None of the values below was calculated or measured; each is a machine-learned estimate of what the named method would yield. Some random noise has been added.

In this work, the interfacial segregation energy (energy at the preferred interface site, taking the semiconductor interior as zero) for the Pd$_{2}$Ga (relaxed from COD 8102983)/silicon(110) interface with a single F interstitial (remark: an idealized interface) at the estimated r²SCAN level is -0.8 eV.
Entry for a single Sc interstitial placed at the hafnium titanate-on-silicon(001) interface (remark: an idealized interface; a learned potential made the glass): estimated r²SCAN interface segregation energy = -2.9 eV.
The table lists the estimated r²SCAN interfacial segregation energy (energy at the preferred interface site, taking the semiconductor interior as zero) for the Hf$_{5}$Si$_{3}$/germanium(110) interface with the Co interstitial (remark: an idealized interface) as -2.9 eV.
The estimated r²SCAN energy of segregation (dopant at the optimal interface site minus dopant in the semiconductor) for the Cu_i defect where pentatitanium trisilicide meets germanium(110) (remark: an idealized interface) is about -2.3 eV.
The segregation energy (negative when the best interface site is more stable than a site inside the semiconductor) for the Ru_i defect in the interfacial region of antimony/SiGe(001) (remark: an idealized interface), according to estimated r²SCAN, is -1.6 eV.
Note that the estimated r²SCAN interface segregation energy (lowest-energy interface site minus semiconductor bulk site) for a single Sc interstitial at the plane of contact between Er$_{5}$Si$_{3}$ (Mn5Si3 type) and germanium(111) (remark: an idealized interface) is about -1.47 eV.
